Surrogate-model predictions

surrogate HSE gives Na replacing Si next to Sn replacing Si in α-quartz SiO₂ (space group No. 154) a pairing energy (Na_Si[+] + Sn_Si[0] -> (Na_Si–Sn_Si)[+], positive means attraction) of 0.95 eV. ML-predicted HSE gives S replacing O next to Y replacing Ti in anatase (TiO₂) a pairing energy (EF at midgap, positive means attraction) of 0.51 eV.